# Neural-network predictions for real and hypothetical materials (not simulated directly)

ML-DFT-r2SCAN predicts that Nd12W5C15 (P-62m) has a minimum plasma energy ħω_p of 1.2 eV. ML-DFT-r2SCAN gives orthorhombic TiScPt (Pnma) a minimum plasma energy ħω_p of 1.7 eV. ML-DFT-r2SCAN predicts that monoclinic Ba8PtAg2 (C2/m) has a minimum plasma energy ħω_p of 1.4 eV. ML-DFT-r2SCAN predicts that tetragonal Sc2MgEu2Au2Sn (P-4m2) has a minimum plasma energy ħω_p of 1.9 eV. ML-DFT-r2SCAN gives La4Al2SnPt4Rh3 (Imma) a minimum plasma energy ħω_p of 2.3 eV. ML-DFT-r2SCAN gives monoclinic Cu2Mg5Au5 (C2/m) a minimum plasma energy ħω_p of 6.4 eV. ML-r2SCAN+rVV10 predicts that Ta2SSe3 (P-6m2) has a minimum plasma energy ħω_p of 0.7 eV. ML-DFT-r2SCAN predicts that orthorhombic CaYPa3AgPt (Immm) has a minimum plasma energy ħω_p of 1.9 eV. ML-DFT-r2SCAN gives rhombohedral Hf5C4 (R-3m) a minimum plasma energy ħω_p of 2.3 eV. ML-r2SCAN+rVV10 predicts that monoclinic Cs6Cl5 (C2/m) has a minimum plasma energy ħω_p of 0.3 eV. ML-DFT-r2SCAN predicts that orthorhombic ZrRuRhGe (Pmn2_1) has a minimum plasma energy ħω_p of 1.5 eV. ML-DFT-r2SCAN predicts that Sr3UPd8 (R3m) has a minimum plasma energy ħω_p of 2.0 eV. ML-DFT-r2SCAN gives orthorhombic ScHfAl2 (Cmmm) a minimum plasma energy ħω_p of 3.6 eV. ML-DFT-r2SCAN predicts that orthorhombic Ca2Al7Tl2PdRh3 (Amm2) has a minimum plasma energy ħω_p of 3.1 eV. ML-DFT-r2SCAN predicts that Ca3IrMg (Pmmn) has a minimum plasma energy ħω_p of 3.0 eV. ML-DFT-r2SCAN predicts that trigonal CaRuIrP2 (P3_221) has a minimum plasma energy ħω_p of 1.2 eV. ML-r2SCAN+rVV10 gives orthorhombic Sr8Fe2O (Fmmm) a minimum plasma energy ħω_p of 1.3 eV. ML-DFT-r2SCAN gives orthorhombic Ba8GaSn7 (Pnma) a minimum plasma energy ħω_p of 0.4 eV. ML-DFT-r2SCAN gives rhombohedral Ca3FeSn3Au9 (R3m) a minimum plasma energy ħω_p of 2.4 eV. ML-DFT-r2SCAN predicts that LaTiCuAg2 (Cmm2) has a minimum plasma energy ħω_p of 2.0 eV. ML-r2SCAN+rVV10 predicts that rhombohedral Ba2AuAl (R3m) has a minimum plasma energy ħω_p of 1.8 eV. ML-DFT-r2SCAN gives hexagonal Zr2Ni9Sn8Sb (P-6m2) a minimum plasma energy ħω_p of 2.3 eV. ML-DFT-r2SCAN predicts that tetragonal Sr2YPd2 (P4/mbm) has a minimum plasma energy ħω_p of 2.3 eV. ML-DFT-r2SCAN predicts that orthorhombic Sr2Pd3 (Cmcm) has a minimum plasma energy ħω_p of 2.3 eV. ML-DFT-r2SCAN predicts that hexagonal NbScSnC (P6_3mc) has a minimum plasma energy ħω_p of 2.9 eV. ML-DFT-r2SCAN predicts that orthorhombic NbPt (Pmma) has a minimum plasma energy ħω_p of 4.6 eV. ML-DFT-r2SCAN predicts that monoclinic Zr2Co12Si7 (C2/m) has a minimum plasma energy ħω_p of 1.3 eV. ML-DFT-r2SCAN gives hexagonal Sr2Ru2Al (P6/mmm) a minimum plasma energy ħω_p of 1.8 eV. ML-DFT-r2SCAN gives orthorhombic BaAl2SnSi (Pmmm) a minimum plasma energy ħω_p of 1.5 eV. ML-r2SCAN+rVV10 predicts that monoclinic SnRu2Se4 (C2/m) has a minimum plasma energy ħω_p of 1.2 eV. ML-DFT-r2SCAN predicts that rhombohedral TiV2BiCN2 (R3m) has a minimum plasma energy ħω_p of 1.7 eV. ML-DFT-r2SCAN gives La2PdPtAl4 (Amm2) a minimum plasma energy ħω_p of 2.9 eV.